Estimated by a model fitted to DFT

estimated HSE06 gives interstitial lutetium diffusion in polar orthorhombic hafnium oxide (singly positive) a migration barrier of 2.25 eV.
ML-estimated HSE06 predicts that Ag on Zr's site next to W on Zr's site in monoclinic ZrO2 (P21/c) (remark: shallow levels aren't counted) has an ε(-2/-1) − Ev of 3.6 eV.